Estimates, from a fitted model

Columns: ML-estimated fundamental gap [eV]; ML-estimated bulk modulus [GPa]; ML-estimated thermal conductivity k [W/(cm K)]; ML-estimated indentation hardness [GPa]
Rb2Cs2Cl6, 3.75 11.6 0.0064 0.45
AgBiMn2Se6, 0.62 46.5 0.0064 1.6
Cu2Cd0.5Mg0.5GeS4, 2.10 79 0.0155 3.4
Ga0.04Al0.96N, 5.93 209 0.491 18
TiPSe3, 0.88 32.1 0.0242 2.4
H6PtMn4O6, 3.18 74 0.0253 3.0
ZrNd2O5, 4.70 139 0.0278 9
Pb2MnNa2Se6 (I4/mcm), 1.02 30.4 0.0062 0.8